# Properties predicted by machine learning for known or invented materials (not first-principles results)

film of largely disordered VHf on a-HfO₂, with 2 interfacial O atoms per nm² by ML-DFT-r2SCAN (remark: a learned potential made the glass; this method failed a lab check) → gate electrode EWF 3.54 eV
film of IrTa on a-Al₂O₃, with 4.5 interfacial O atoms per nm² by ML-DFT-r2SCAN (remark: a learned potential made the glass; this method failed a lab check) → gate electrode EWF 4.66 eV
film of InPt on a-Al₂O₃ by ML-DFT-r2SCAN (remark: a learned potential made the glass; this method failed a lab check) → gate electrode EWF 4.26 eV
RuTi on amorphous Al2O3 by ML-DFT-r2SCAN (remark: a learned potential made the glass; this method failed a lab check) → gate electrode EWF 3.92 eV
Sb3Ta on amorphous Al2O3 by ML-DFT-r2SCAN (remark: a learned potential made the glass; this method failed a lab check) → gate electrode EWF 4.72 eV
film of crystalline HfWN₂ on a-Al₂O₃, with 7 interfacial O atoms per nm² by ML-DFT-r2SCAN (remark: a learned potential made the glass; this method failed a lab check) → gate electrode EWF 5.10 eV
Hf3Ru on amorphous HfO2 with 4.5 O/nm² between them by ML-DFT-r2SCAN (remark: a learned potential made the glass; this method failed a lab check) → gate electrode EWF 3.55 eV
film of crystalline RuW on a-ZrO₂ by ML-DFT-r2SCAN (remark: a learned potential made the glass; this method failed a lab check) → gate electrode EWF 4.14 eV
film of RePt on a-Al₂O₃ by ML-DFT-r2SCAN (remark: a learned potential made the glass; this method failed a lab check) → gate electrode EWF 4.93 eV
film of Ta₃Cu on a-HfO₂ by ML-DFT-r2SCAN (remark: a learned potential made the glass; this method failed a lab check) → gate electrode EWF 3.79 eV
film of crystalline Ni₃Ir on a-SiO₂ by ML-DFT-r2SCAN (remark: a learned potential made the glass; this method failed a lab check) → gate electrode EWF 4.76 eV
film of NiPd on a-Al₂O₃, with 7 interfacial O atoms per nm² by ML-DFT-r2SCAN (remark: a learned potential made the glass; this method failed a lab check) → gate electrode EWF 6.24 eV
crystalline Be3MoN4 on amorphous Al2O3 by ML-DFT-r2SCAN (remark: a learned potential made the glass; this method failed a lab check) → gate electrode EWF 4.05 eV
Ti3Hf on amorphous HfSiO4 by ML-DFT-r2SCAN (remark: a learned potential made the glass; this method failed a lab check) → gate electrode EWF 3.94 eV
film of Sn₃Pb on a-ZrO₂ by ML-DFT-r2SCAN (remark: a learned potential made the glass; this method failed a lab check) → gate electrode EWF 4.25 eV
V3Y on amorphous ZrO2 by ML-DFT-r2SCAN (remark: a learned potential made the glass; this method failed a lab check) → gate electrode EWF 3.59 eV
film of crystalline HfTa on a-HfO₂, with 4.5 interfacial O atoms per nm² by ML-DFT-r2SCAN (remark: a learned potential made the glass; this method failed a lab check) → gate electrode EWF 3.63 eV
Re3Co on amorphous HfO2 by ML-DFT-r2SCAN (remark: a learned potential made the glass; this method failed a lab check) → gate electrode EWF 4.18 eV
film of NiZr on a-HfO₂ by ML-DFT-r2SCAN (remark: a learned potential made the glass; this method failed a lab check) → gate electrode EWF 3.56 eV
film of AlAu on a-Al₂O₃ by ML-DFT-r2SCAN (remark: a learned potential made the glass; this method failed a lab check) → gate electrode EWF 4.04 eV
largely disordered SnZr on amorphous HfO2 with 4.5 O/nm² between them by ML-DFT-r2SCAN (remark: a learned potential made the glass; this method failed a lab check) → gate electrode EWF 3.85 eV
film of Ca₃In on a-SiO₂ by ML-DFT-r2SCAN (remark: a learned potential made the glass; this method failed a lab check) → gate electrode EWF 2.95 eV
film of Ir on a-HfSiO₄, with 7 interfacial O atoms per nm² by ML-DFT-r2SCAN (remark: a learned potential made the glass; this method failed a lab check) → gate electrode EWF 6.33 eV
film of Sb₃Pd on a-HfO₂ by ML-DFT-r2SCAN (remark: a learned potential made the glass; this method failed a lab check) → gate electrode EWF 4.72 eV
Bi3Nb on amorphous ZrO2 by ML-DFT-r2SCAN (remark: a learned potential made the glass; this method failed a lab check) → gate electrode EWF 4.36 eV
film of largely disordered Al₃Pt on a-ZrO₂ by ML-DFT-r2SCAN (remark: a learned potential made the glass; this method failed a lab check) → gate electrode EWF 3.60 eV
film of crystalline ScNiN₂ on a-ZrO₂ by ML-DFT-r2SCAN (remark: a learned potential made the glass; this method failed a lab check) → gate electrode EWF 3.94 eV
Y3Pd on amorphous HfO2 by ML-DFT-r2SCAN (remark: a learned potential made the glass; this method failed a lab check) → gate electrode EWF 3.28 eV
film of BaZr on a-HfO₂, with 4.5 interfacial O atoms per nm² by ML-DFT-r2SCAN (remark: a learned potential made the glass; this method failed a lab check) → gate electrode EWF 3.25 eV
film of crystalline MoZn on a-ZrO₂ by ML-DFT-r2SCAN (remark: a learned potential made the glass; this method failed a lab check) → gate electrode EWF 3.93 eV
film of La₃Ru on a-HfO₂ by ML-DFT-r2SCAN (remark: a learned potential made the glass; this method failed a lab check) → gate electrode EWF 3.29 eV
film of Be₃Tl on a-ZrO₂, with 7 interfacial O atoms per nm² by ML-DFT-r2SCAN (remark: a learned potential made the glass; this method failed a lab check) → gate electrode EWF 3.75 eV